compound, functional, remark, E [GPa]
"non-crystalline HfGeON (19.3 at.% Hf, 17.9 at.% Ge, 39.6 at.% O and 23.2 at.% N)", ML-r2SCAN+rVV10, a learned potential made the glass, 129
"non-crystalline Se-Sb-Ge-As (32 at.% Sb, 14 at.% Ge and 3 at.% As, balance Se)", ML-r2SCAN+rVV10, a learned potential made the glass, 21.5
amorphous Se8Te92, ML-r2SCAN+rVV10, a learned potential made the glass, 18.7
"non-crystalline Sb-Te-Ge-Si (31 at.% Te, 21 at.% Ge and 14 at.% Si, balance Sb)", ML-r2SCAN+rVV10, a learned potential made the glass, 31.8